Estimated by a model fitted to DFT

When P on W's site next to Si on W's site in 2H-WS2 [P63/mmc] is calculated with estimated HSE06, the binding energy (positive if they attract) (P_W(-1) + Si_W(0) → P_W–Si_W(-1)) is 0.21 eV.
When a pair made of substitutional Li on the Zn site and substitutional Mg on the Ga site in monoclinic InGaZnO₄ [No. 10] (an ordered alloy) is calculated with ML-estimated HSE06, the binding energy (positive if they attract) (Fermi level at mid-gap) is -0.41 eV.
When a pair made of Se on a lattice site and a Mn interstitial in diamond cubic Si is calculated with surrogate HSE06, the binding energy (positive if they attract) (Fermi level at the conduction band's bottom) is 1.05 eV.
When a pair made of a Cu interstitial and a F interstitial in wurtzite GaN [No. 186] is calculated with estimated HSE06, the binding energy (positive if they attract) (between neutral defects) is 3.45 eV.
When a pair made of substitutional C on the O site and substitutional Ti on the Sn site in rutile SnO₂ is calculated with ML-estimated HSE06, the binding energy (positive if they attract) (Fermi level at the conduction band's bottom) is -0.1 eV.
We ran estimated HSE06 on a pair made of substitutional N on the O site and substitutional Sb on the Ti site in rutile (TiO₂) and found that its binding energy (positive if they attract) (between neutral defects) is 2.05 eV.
When a pair made of substitutional Mg on the Si site and substitutional Sn on the C site in 4H-SiC is calculated with surrogate HSE06, the binding energy (positive if they attract) (Mg_Si(-2) + Sn_C(0) → Mg_Si–Sn_C(-2)) is 0.07 eV.
We ran ML-estimated HSE06 on a pair made of Mg on a lattice site and Mn on a lattice site in cubic C [No. 227] and found that its binding energy (positive if they attract) (Mg_C(-1) + Mn_C(+1) → Mg_C–Mn_C(0)) is 4.96 eV.
When a pair made of substitutional C on the Te site and substitutional P on the Te site in cubic ZnTe [No. 216] is calculated with surrogate HSE06 (remark: shallow levels aren't counted), the transition level above valence band (-1/-3) is 0.68 eV.
We ran ML-HSE06 on a pair made of substitutional In on the Ga site and a Co interstitial in beta-Ga₂O₃ and found that its binding energy (positive if they attract) (Fermi level at the conduction band's bottom) is -0.01 eV.
We ran ML-estimated HSE06 on As on O's site next to interstitial Ni in ceria (CeO2) [Fm-3m] (remark: shallow levels aren't counted) and found that its transition level above valence band (+5/+3) is 1.41 eV.
We ran ML-HSE06 on Zn-vacancy-assisted migration of Zn-site Fe in wurtzite ZnO (2- charge state) and found that its migration barrier is 1.08 eV.